Machine-learning estimates, not calculations

At the estimated HSE06 level, In in place of one Ga atom paired with La at a Ga site in wurtzite GaN shows an energy lowering upon pairing, In_Ga(0) + La_Ga(+1) → In_Ga–La_Ga(+1) of -0.01 eV.

At the estimated HSE06 level, interstitial F next to interstitial O in β-Ga2O3 shows a binding energy when E_F lies at mid-gap of 0.53 eV.

At the surrogate HSE06 level, one Sb atom in place of a host Si atom as a nearest neighbour of one P atom in place of a host Si atom in α-quartz SiO2 (P3221) shows a defect-pair binding energy for P_Si(+1) + Sb_Si(+1) → P_Si–Sb_Si(+2) of -0.9 eV.

At the surrogate HSE06 level, a nearest-neighbor pair of a Nb atom occupying an Al site and As in place of one N atom in wurtzite AlN shows a binding energy (positive if they attract) (As_N(0) + Nb_Al(0) → As_N–Nb_Al(0)) of 0.72 eV.

At the estimated HSE06 level, lanthanum on the hafnium site paired with a beryllium atom at an interstitial site in monoclinic HfO2 shows a binding energy of the pair in charge state +2 of 0.29 eV.

According to ML-predicted HSE06, an interstitial C atom in the first coordination shell of the Na interstitial in bulk 2H-WSe2 has a binding energy (positive if they attract) (C_i(-1) + Na_i(+1) → C_i–Na_i(0)) of 0.81 eV.

According to ML-estimated HSE06, B on Si's site next to interstitial Cr in 4H-SiC has a binding energy for E_F pinned at the valence band's top of 2.03 eV.

According to ML-estimated HSE06, Si substituting for Al next to interstitial C in theta-Al2O3 (C2/m) has a pair binding energy at total charge +1 of 0.39 eV.

According to ML-HSE, Ba on Zr's site next to interstitial vanadium (V, which isn't a vacancy) in monoclinic ZrO2 (P21/c) has a pairing energy (energy cost of separating the pair) for Ba<sub>Zr</sub>′′ + vanadium<sub>i</sub><sup>×</sup> -> (Ba<sub>Zr</sub>-vanadium<sub>i</sub>)′′ of 0.41 eV.

According to ML-HSE06, the Mo_Si-Re_Si complex in Si2N2O (Cmc21) has a binding energy (Fermi level at mid-gap) of 0.58 eV.

At the ML-HSE06 level, Mo at a site normally held by Ga and the Mg_Ga substitutional defect on neighbouring sites in zinc-blende GaAs shows a complex binding energy for total charge 0 of 0.34 eV.

According to surrogate HSE06, a complex of Bi substituting for C and a C interstitial in diamond has a complex binding energy, Bi_C(-1) + C_i(-1) → Bi_C–C_i(-2) of 2.92 eV.

At the ML-predicted HSE06 level, a nearest-neighbor pair of Mg on the Zn site and substitutional Be on the Zn sublattice in InGaZnO4 (P2/m) (an ordered alloy) shows a binding energy at E_F = the valence band's top of 0.03 eV.

At the ML-estimated HSE06 level, the Mo_Si substitutional defect with one As atom in place of a host O atom as its nearest neighbour in zircon-type HfSiO4 shows a binding energy (positive if they attract) (Fermi level at the conduction band's bottom) of 0.01 eV.

According to ML-predicted HSE06, the Zn_Ga-Ni_i pair in zinc-blende GaP (F-43m) has a binding energy (positive if they attract) (between neutral defects) of 1.18 eV.

According to ML-HSE06, Sn substituting for Si and substitutional Ge on the Si site on neighbouring sites in beta-Si3N4 has a binding energy in the neutral charge state of -0.09 eV.